Learned estimates of DFT results for known or invented materials (not simulated directly).

Formula & Symmetry & Theory & Abbe number (ν$_d$) \\
\hline
As4H9CuBO3 & P21/c & ML-r2SCAN+rVV10 shifted to the HSE06 gap & 13 \\